Surrogate-model predictions

monoclinic HfO2 (No. 14), vanadium interstitial adjacent to an O vacancy defect | ML-HSE06 (remark: shallow levels aren't counted) | (+4/+3) level relative to the valence band maximum: 2.45 eV
zinc-blende AlAs (F-43m), V_Al defect paired with Sc occupying one Al site at nearest-neighbour distance | surrogate HSE06 (remark: shallow levels aren't counted) | distance of the +1/0 level below the conduction band: 2.04 eV
InGaZnO4 (P2/m), Ge on Zn's site next to interstitial In, an ordered alloy | surrogate HSE06 (remark: shallow levels aren't counted) | +2/+1 level below the conduction band minimum: 0.31 eV
La2O3, Nb substituting La and migrating via a La vacancy [-1], hexagonal | ML-estimated HSE06 | energy barrier for diffusion (excluding formation): 2.06 eV
α-quartz SiO2, nearest-neighbour configuration of interstitial K and the Cu_i defect | ML-estimated HSE06 | neutral binding energy: 4.17 eV
wurtzite AlN, Mo_Al-Si_Al complex | ML-predicted HSE06 | binding energy for all-neutral constituents: 1.66 eV
β-Si3N4, Ti_Si-Li_i pair | ML-predicted HSE06 | neutral complex dissociation energy: 2.55 eV
wurtzite GaN, Cl_i-Li_i complex | ML-predicted HSE06 | binding energy (positive if they attract) (Cl_i(-1) + Li_i(+1) → Cl_i–Li_i(0)): 0.92 eV
bulk hexagonal BN, interstitial Mn atom paired with C on the N sublattice at nearest-neighbour distance | ML-predicted HSE06 (remark: shallow levels aren't counted) | (+2/+1) level measured from the valence band maximum: 0.53 eV
cubic Sc2O3 (Ia-3), N on O's site next to interstitial Na | ML-predicted HSE06 | complex binding energy for total charge 0: 0.48 eV
4H-SiC, Zn on the C sublattice adjacent to the H_i defect | surrogate HSE06 (remark: shallow levels aren't counted) | position of the +1/0 level above the VBM: 0.68 eV
B1 MgO, one Ti atom in place of a host Mg atom in the first coordination shell of S at a site normally held by O | ML-estimated HSE06 (remark: shallow levels aren't counted) | E(+2/+1) − E_VBM: 3.13 eV
ZnSe, interstitial As atom, q = +1, zinc-blende | surrogate HSE06 | long-range migration barrier: 0.65 eV
monoclinic ZrO2, Hf atom occupying a Zr site next to S at an O site | surrogate HSE06 | neutral-state association energy: -0.03 eV
HfZrO4 (Pc), Se on the O site next to Sr in place of one Hf atom, an ordered alloy | ML-HSE06 | neutral binding energy: 2.51 eV
zinc-blende InP, nearest-neighbor pair of lithium in place of one indium atom and a hafnium atom occupying an indium site | surrogate HSE06 | binding energy (positive if they attract) (Hf_In(+1) + Li_In(-2) → Hf_In–Li_In(-1)): 0.65 eV